Read every value below as a machine-learned estimate of what the stated method would give, not as a calculation or measurement. Some random noise has been added.

Method: ML-predicted HSE06; property: pair binding energy; structure: ZnSe containing substitutional Cu on the Zn site and interstitial Cu as nearest neighbours (remark: all defects neutral); value: 2.4 eV.
In the ML-predicted r2SCAN description of Ru at an interstitial site at the interface that Ge(001) forms with In (remark: an idealized interface), the bulk-to-interface segregation energy is -1.9 eV.
The ML-predicted r2SCAN+rVV10 number for the work of separation (relaxed separated slabs minus the joined interface, per unit area, with the impurity on its preferred side) of the Fe(110)-on-La-ended X1 oxyorthosilicate-type La2SiO5(010) interface carrying 8.1 N atoms per square nanometre (remark: this method failed a lab check: a work of adhesion's change between two substrates) is about 1.4 J/m2.
ML-predicted HSE06 predicts the binding energy (cost of moving the two defects far apart, all species neutral) for silicon with interstitial Au sitting right next to the O interstitial to be about 0.4 eV.
The segregation energy (energy change on moving the dopant from inside the semiconductor to its most stable interface site) obtained with ML-predicted r2SCAN for Bi substituting for Si at the junction of ReSi and Si(111) (remark: an idealized interface) is -1.09 eV.
This section concerns one Zn atom in place of a host Ge atom at the interface that Ge(001) forms with amorphous Tm0.9Zn0.1O1.45 (remark: an idealized interface; a learned potential made the glass), whose segregation energy (best interface site versus semiconductor bulk, negative values favour pile-up) in ML-predicted r2SCAN is 0.3 eV.
Property: segregation energy (dopant energy at the best interface site minus that inside the semiconductor); system: a single Co interstitial at the interface of Si(001) with an overlayer of amorphous Zr0.7La0.3O1.85 (remark: an idealized interface; a learned potential made the glass); ML-predicted r2SCAN value: about -0.3 eV.
